Estimated by a model fitted to DFT

Compound; Symmetry; Case; Method; Remark; Acceptor ionization energy (0/-1) [eV]
HfO2; Pca21; Fe on Hf's site next to Si on Hf's site; surrogate HSE06; shallow levels aren't counted; 1.45